ML-DD-RSH-CAM predicts that a substitutional N dopant (NSe) in Se (elemental selenium) in P3121, no. 152 (remark: further charges may be stable) has a transition level above valence band (0/-1) of 0.74 eV.
ML-r²SCAN+rVV10 with HSE06 band edges gives P4/nmm LaOCl(001) on F-43m BAs(110) a valence offset (film less substrate) of -2.56 eV.
ML-r²SCAN+rVV10 predicts that non-crystalline Se-Ge-In (29 at.% Ge and 5 at.% In, balance Se) (remark: a learned potential made the glass) has a formation energy of -0.23 eV/atom.
ML-r²SCAN gives a neutral missing Ta atom (Va_Ta) in La2Ta3V3NiPd in P1, no. 1 (in the tantalum-rich limit) a formation energy of 2.42 eV.